ML-r²SCAN gives orthorhombic CaLa2Ni6 in Pmmm, orthorhombic a ΔEf of -0.18 eV per atom.
ML-r²SCAN+rVV10 predicts that Ba5Pd4Mg4 in R-3m has a ΔEf of -0.38 eV per atom.
ML-HSE gives triclinic ordered KMg0.75Zn0.25As in P1, triclinic a ΔEf of -0.69 eV per atom.
ML-r²SCAN predicts that SrLuMg2 in Fm-3m has a ΔEf of 0.02 eV per atom.
ML-r²SCAN gives Co3Ni2Os2 in C2/m a ΔEf of 0.14 eV per atom.
ML-r²SCAN predicts that Cu3Ho5Y8 in C222 has a ΔEf of -0.04 eV per atom.
ML-B3LYP predicts that monoclinic AsH2O4Rb in P21, monoclinic has a ΔEf of -1.42 eV per atom.
ML-r²SCAN predicts that tetragonal Co3Pd4Sc8 in I4/m, tetragonal has a ΔEf of -0.57 eV per atom.
ML-r²SCAN+rVV10 predicts that monoclinic Cu3KS4W in P2, monoclinic has a ΔEf of -0.63 eV per atom.
ML-HSE06+D3 gives monoclinic BrHfIZr2 in C2, monoclinic a ΔEf of -0.70 eV per atom.
ML-r²SCAN predicts that orthorhombic Au3Co2La2MgMn2 in Amm2, orthorhombic has a ΔEf of -0.37 eV per atom.
ML-r²SCAN predicts that orthorhombic Ag3CuSb4Se4 in Amm2, orthorhombic has a ΔEf of -0.10 eV per atom.
ML-r²SCAN+rVV10 gives monoclinic Bi6S15Tl4 in Cm, monoclinic a ΔEf of -0.37 eV per atom.
ML-r²SCAN+rVV10 gives monoclinic Br11La6Mg in C2/m, monoclinic a ΔEf of -1.91 eV per atom.
ML-r²SCAN+rVV10 gives triclinic ClH11N2Y15 in P-1, triclinic a ΔEf of -0.82 eV per atom.
ML-r²SCAN+U predicts that orthorhombic Mn3NiO24Ta2W6 in Pmn21, orthorhombic has a ΔEf of -2.29 eV per atom.
ML-r²SCANh gives CoBa15Sr7GdAs16 in P1 a ΔEf of -1.32 eV per atom.
ML-r²SCAN gives cubic Ru26Sc6V21 in Fm-3m, cubic a ΔEf of -0.42 eV per atom.
ML-r²SCAN gives orthorhombic Cu4IrNi2YZn4 in Pmn21, orthorhombic a ΔEf of -0.24 eV per atom.
ML-r²SCAN predicts that rhombohedral AlO3Sm in R-3c, rhombohedral has a ΔEf of -3.63 eV per atom.
ML-r²SCAN+U+rVV10 predicts that orthorhombic Br2CrO2Sc in Pmm2, orthorhombic has a ΔEf of -2.39 eV per atom.
ML-r²SCAN+rVV10 gives cubic AsCu3S3 in P213, cubic a ΔEf of -0.18 eV per atom.
ML-r²SCAN predicts that cubic AgInTiZn in F-43m, cubic has a ΔEf of -0.06 eV per atom.
ML-r²SCAN predicts that BaAgZn2 in R-3m has a ΔEf of -0.20 eV per atom.